Estimated by a model fitted to DFT

Calculations on the manganese–beryllium complex (Mn_i–Be_i) in diamond cubic Si [Fd-3m, cubic] with ML-predicted HSE06 yield a complex binding energy (energy released on pairing) for Be_i (q = +1) + Mn_i (q = +1) → (Be_i–Mn_i) (q = +2) of 0.83 eV.
With ML-HSE06, we obtain for Mg on Al's site next to a vacancy of Al in zinc-blende AlAs [F-43m] a complex binding energy (energy released on pairing) for Mg_Al (q = -1) + V_Al (q = -3) → (Mg_Al–V_Al) (q = -4) of -0.99 eV.
With surrogate HSE06, we obtain for the silicon–iron complex (Si_As–Fe_Ga) in zinc blende GaAs a complex binding energy (energy released on pairing) for Fermi energy at the valence band edge of 0.28 eV.
Calculations on the lithium–carbon complex (Li_Zn–C_Zn) in B4 ZnO with ML-HSE06 yield a complex binding energy (energy released on pairing) for neutral pair from neutral constituents of 3.23 eV.
Calculations on Mg on Sn's site next to Ta on Sn's site in rutile SnO2 [P42/mnm] with estimated HSE06 yield a complex binding energy (energy released on pairing) for Mg_Sn (q = -2) + Ta_Sn (q = +1) → (Mg_Sn–Ta_Sn) (q = -1) of 1.31 eV.
Calculations on the vacancy–zinc complex (V_O–Zn_Hf) in HfSiO4 [I41/amd, tetragonal] with ML-estimated HSE06 yield a complex binding energy (energy released on pairing) for Zn_Hf (q = -2) + V_O (q = +2) → (Zn_Hf–V_O) (q = 0) of 2.43 eV.
Calculations on the titanium–molybdenum complex (Ti_Al–Mo_Al) in wurtzite AlN with estimated HSE06 yield a complex binding energy (energy released on pairing) for neutral pair from neutral constituents of 0.56 eV.
With ML-HSE06, we obtain for the oxygen–lutetium complex (O_i–Lu_Hf) in polar orthorhombic HfO2 [Pca21, orthorhombic] a complex binding energy (energy released on pairing) for neutral pair from neutral constituents of 0.74 eV.
With ML-estimated HSE06, we obtain for the silicon–iodine complex (Si_N–I_N) in h-BN [P63/mmc, hexagonal] a complex binding energy (energy released on pairing) for Fermi energy at the valence band edge of -1.04 eV.
With surrogate HSE06, we obtain for the gallium–tellurium complex (Ga_i–Te_O) in monoclinic Ga2O3 a complex binding energy (energy released on pairing) for Te_O (q = +4) + Ga_i (q = +3) → (Te_O–Ga_i) (q = +7) of -2.3 eV.
Calculations on the sulfur–iodine complex (S_O–I_O) in bixbyite In2O3 with surrogate HSE06 yield a complex binding energy (energy released on pairing) for I_O (q = +1) + S_O (q = +2) → (I_O–S_O) (q = +3) of -0.12 eV.
Calculations on the sulfur–iodine complex (S_O–I_N) in Si2N2O [Cmc21, orthorhombic] with ML-estimated HSE06 yield a complex binding energy (energy released on pairing) for I_N (q = -2) + S_O (q = 0) → (I_N–S_O) (q = -2) of 0.67 eV.